Task: estimate the ML-RPBE result for a (100)-oriented surface of monoclinic Hf5ErC4 in No. 12.
Answer: RPBE adsorption energy of COOH -2.97 eV